These calculated values have been blurred a little, so none is exact.

Approximate r2SCAN migration barrier in all three dimensions for interstitial chromium diffusion in zinc selenide (No. 216, zinc-blende, +1 charge state, unpaired electrons: 5): about 0.2 eV.
Note on Fe migration by the interstitial mechanism in InGaAs2 (P-4m2, ordered zinc-blende, charge +1, unpaired electrons: 3) (remark: The search reached its limit of time before it had tried every likely hop, so a lower path is likelier than usual): migration barrier within the (0 0 1) plane with approximate r2SCAN is about 0.1 eV.
For reference, the approximate HSE06 migration barrier in all three dimensions for Cl migration by the interstitial mechanism in LaAlO3 (R-3c, rhombohedral, charge +1) is about 1.98 eV.
Property: ΔE_m ([0 0 1] direction); system: Zr migration by the vacancy mechanism in TiO2 (P42/mnm, rutile, on Ti's site, paired with a vacancy of Ti, charge -4); approximate r2SCAN value: about 2.04 eV.
For the migration barrier within the (0 0 1) plane for oxygen-vacancy-assisted migration of oxygen-site fluorine in tin monoxide (No. 129, tetragonal, +1 charge state), the approximate HSE06 value is about 1.8 eV.
